A fitted model's guesses (not simulated directly):

ML-r2SCAN run on largely disordered Ba3Nb on amorphous Al2O3 (remark: a learned potential made the glass; this method failed a lab check) finished: WF_eff = 3.13 eV